Task: estimate the ML-DFT-r2SCAN result for a neutral Ca monovacancy in calcium-ferrite-type CaCr2O4 (under calcium-rich conditions).
Answer: defect formation enthalpy ΔHf 6.73 eV

Task: estimate the ML-HSE06 + spin-orbit coupling result for the InGaAs (In content 31.25%)/zinc selenide heterojunction, coherently strained to (110)-oriented GaAs (remark: this method failed a lab check).
Answer: VBO (In0.3125Ga0.6875As relative to ZnSe) 1.12 eV

Q: What does ML-r²SCAN+rVV10 with HSE06 band edges give for a PrMg2(100) [Fd-3m] contact to Y3GaO6(110) [Cmc21] (remark: this method failed a lab check; 4f levels left out)?
A: The electron barrier height is 1.13 eV.

Q: What does ML-DFT-r2SCAN give for the Ga–Ge antisite pair in Ga2 Ge1 K1 (P4/nmm, tetragonal) (charge: 0)?
A: The antisite pair formation energy (nearby sites) is 0.28 eV.

Task: estimate the ML-DFT-r2SCAN result for an O12 Ta4 Th1(001) slab (P2/c, monoclinic).
Answer: IP 7.38 eV

Q: What does ML-DFT-r2SCAN give for the (211) surface of MgPdSn (Imma)?
A: The workfunction is 4.17 eV.

Q: What does an ML model of the study of a defect (r²SCAN, against HSE06's band edges) give for As on O's site in Nd2CaSiO6 (P21/c) (remark: further charges may be stable)?
A: The mid-gap defect formation energy in the most favourable chemical-potential limit is 4.25 eV.

Task: estimate the ML-DFT-r2SCAN result for Ag1 Ca4 Zn2 (I4/mmm, tetragonal).
Answer: formation enthalpy -0.19 eV per atom

Task: estimate the ML-DFT-r2SCAN result for NbOs3 (Pm-3m).
Answer: G-modulus 179 GPa

Q: What does ML-DFT-r2SCAN give for Al1 F6 Li3 (Immm, orthorhombic)?
A: The electron effective mass m* is 0.68 mₑ.

Q: What does ML-DFT-r2SCAN give for amorphous Ta57Hf31Cr12 oxide (remark: a learned potential made the glass)?
A: The static relative permittivity is 17.5.

Task: estimate the ML-DFT-r2SCAN result for Nd9Pb12Au3O35 (Ima2).
Answer: incompressibility 103 GPa

Q: What does ML-DFT-HSE06 give for B2 O4 Ra1 (Fd-3m, cubic)?
A: The estimated VBM–CBM gap is 5.48 eV.

Task: estimate the ML-r²SCAN+rVV10 result for As1 Ba2 Se5 Y1 (Pm-3m, cubic).
Answer: estimated VBM–CBM gap 0.55 eV

Q: What does ML-DFT-r2SCAN give for Cd3CuPd2Au9C (C2/c)?
A: The incompressibility is 135 GPa.

Task: estimate the ML-r²SCAN+D3 result for non-crystalline SiSe (atomic ratio Si:Se = 40:60) (remark: a learned potential made the glass).
Answer: estimated gap without tail states 2.27 eV

Q: What does ML-DFT-r2SCAN give for Ag3 F21 Nb1 Rb13 (P-3m1, trigonal)?
A: The ε(0) is 7.6.

Task: estimate the ML-r²SCAN+rVV10 result for Ca3Cr4GeTe6S8 (I-4m2).
Answer: incompressibility 42.4 GPa

Task: estimate the ML-HSEsol result for La2CdPtO6 (P21/c).
Answer: formation enthalpy -2.29 eV per atom

Task: estimate the ML-DFT-r2SCAN result for an Ag1 Al1 Be2 S4(110) slab (I-42m, tetragonal).
Answer: surface energy σ 0.56 J/m²

Q: What does ML-r²SCAN+D3 give for amorphous Ge38Si8Ga54 (remark: a learned potential made the glass)?
A: The per-atom formation energy is -0.33 eV per atom.

Task: estimate the ML-r²SCAN+rVV10 result for As2 Ca1 Mg1 Zn1 (Immm, orthorhombic).
Answer: electron effective mass m* 0.35 mₑ

Q: What does ML-DFT-r2SCAN give for In3 La18 Si11 Y1 (P-1, triclinic)?
A: The estimated VBM–CBM gap is 0.00 eV.

Q: What does ML-DFT-HSE06 give for Al2 In4 O9 (P-3c1, trigonal)?
A: The estimated VBM–CBM gap is 3.71 eV.

Q: What does ML-DFT-HSE06 give for C14H8Cl2N2O2 (P21/c, monoclinic)?
A: The estimated VBM–CBM gap is 3.40 eV.

Task: estimate the ML-DFT-r2SCAN result for the interface between W3Nb and hafnium oxide, with 4.5 interfacial O atoms per nm² (remark: a learned potential made the glass; this method failed a lab check).
Answer: effective workfunction Φ_eff 4.09 eV

Q: What does ML-r²SCAN+rVV10 with HSE06 band edges give for P21/m Ir4Si5(001) on R-3m GaGeTe(0001) (remark: this method failed a lab check)?
A: The electron barrier height is 0.26 eV.

Q: What does ML-DFT-r2SCAN give for Zr in dilute solid solution in body-centered cubic Ni?
A: The enthalpy of solution from the pure element is -0.66 eV.

Q: What does ML-r²SCAN+rVV10 give for monolayer WSSe (Se side down) on In(001)?
A: The unrelaxed separation energy per unit area is 0.38 J/m².

Task: estimate the ML-r²SCAN+rVV10 result for KYZnSe3 (Cmcm).
Answer: estimated VBM–CBM gap 2.55 eV

Q: What does ML-r²SCAN+rVV10 give for single-layer MoSSe (Se side down)/molybdenum disilicide (110)?
A: The unrelaxed separation energy per unit area is 0.77 J/m².

Q: What does ML-DFT-r2SCAN give for Al6 Fe2 Hf3 Ir1 (P4/mmm, tetragonal)?
A: The free-carrier plasma frequency is 2.82 eV.